Surrogate-model predictions

cubic GeTe(100)/tetragonal AgLaOS(102) interface by surrogate r2SCAN+rVV10 -> work of separation 0.95 J m-2
hexagonal LaZn5(10-10)/orthorhombic Bi2GeO5(100) interface by surrogate r2SCAN+rVV10 (remark: this method failed a lab check: work of separation) -> work of separation 2.29 J m-2
tetragonal Ti2N(210)/tetragonal Nb3B2(111) interface by surrogate r2SCAN+rVV10 -> work of separation 4.64 J m-2
Rh(001) on NiGe(011) (MnP structure) by surrogate r2SCAN+rVV10 (remark: this method has passed no lab check, and failed one on pairs that react) -> work of separation 3.73 J m-2
Pm-3m LaPd3(111) on P63/m Si3N4(10-10) by surrogate r2SCAN+rVV10 (remark: this method failed a lab check: work of separation) -> work of separation 2.38 J m-2
hexagonal Be(0001)/rhombohedral GeSb2Te4(0001) interface by surrogate r2SCAN+rVV10 (remark: this method failed a lab check: work of separation) -> work of separation 0.37 J m-2
cubic MgPd(111)/CrB-type NiB(110) interface by surrogate r2SCAN+rVV10 -> work of separation 3.41 J m-2
P-3m1 SnSe2(0001) on Fm-3m LiBr(100) by surrogate r2SCAN+rVV10 -> work of separation 0.19 J m-2
Fm-3m Cu(110) on I4/mcm Ta2Si(101) by surrogate r2SCAN+rVV10 -> work of separation 3.79 J m-2
P4/nmm LaOBr(001) on Fm-3m AgBr(100) by surrogate r2SCAN+rVV10 -> work of separation 0.46 J m-2
tetragonal Co2B(110)/α-Ti3AlC2(0001) interface by surrogate r2SCAN+rVV10 -> work of separation 5.21 J m-2
orthorhombic Ir3Si4(100)/PbFCl-type LaSF(001) interface by surrogate r2SCAN+rVV10 (remark: this method failed a lab check: work of separation) -> work of separation 1.02 J m-2
cubic Ir(100)/tetragonal AgTaF6(110) interface by surrogate r2SCAN+rVV10 (remark: this method failed a lab check: work of separation) -> work of separation 1.1 J m-2
Pm-3m CoAl(110) on Pnma ZrPtGe(101) by surrogate r2SCAN+rVV10 -> work of separation 3.64 J m-2
hexagonal Ti(0001)/hexagonal ScB2(11-20) interface by surrogate r2SCAN+rVV10 -> work of separation 4.35 J m-2
hexagonal Mg(10-10)/C40 NbGe2(10-10) interface by surrogate r2SCAN+rVV10 -> work of separation 1.8 J m-2